Approximate values from a learned model for real and hypothetical materials (not first-principles results):

a-Ga0.11Ge0.26Te0.31S0.32; ML-r2SCAN+rVV10 (remark: a learned potential made the glass); mass per unit volume: 4.42 g/cc
AgGa5S8 (P-42m), silver-on-sulfur antisite defect, at the chemical potential limit most favorable to the defect; ML-r2SCAN+rVV10 with HSE06 band edges (remark: further charges may be stable); ΔHf (EF = E_VBM + Eg/2): 1.31 eV
Ga3Y/a-Al2O3; ML-r²SCAN (remark: a learned potential made the glass; this method failed a lab check); metal gate effective work function: 3.62 eV
In0.4375Ga0.5625As0.75P0.25/In0.3125Al0.6875As on In0.375Al0.625As(001); ML-HSE06 + spin-orbit coupling (remark: this method failed a lab check); Ev(In0.4375Ga0.5625As0.75P0.25) - Ev(In0.3125Al0.6875As): 0.27 eV